Compound & Symmetry & Functional & Result \\
\hline
tetragonal Nb2Si3Te(001) surface & P4mm & ML-r²SCAN+rVV10 & work function 4.75 eV \\
ZrTiTa2O6N2 & P-1 & ML-r2SCAN meta-GGA & electronic permittivity 6.90 \\